We used a machine-learned model to estimate what the named method would give for every value below; these are not calculations or measurements. Some random noise has been added.

According to ML-estimated HSE06, the binding energy E_b (neutral pair from neutral constituents, isolated defects minus complex) for Li on Ca's site next to interstitial Al in CaF2 (Fm-3m) equals about 8.7 eV.
The ML-estimated HSE06 value of the pair binding energy for neutral defects (isolated defects minus complex) for P on O's site next to Sc on Ga's site in β-Ga2O3 (C2/m) is -0.7 eV.
Using ML-estimated HSE06, we find that the E_bind (neutral pair from neutral constituents, energy released on pairing) for a platinum substitutional on aluminum adjacent to a gallium substitutional on aluminum (PtAl–GaAl) in theta-Al2O3 is 1.1 eV.
The ML-estimated HSE06 data give the E_b for neutral pair from neutral constituents (positive if bound) for N on C's site next to interstitial Cl in 4H-SiC (P63mc) as about 2.2 eV.
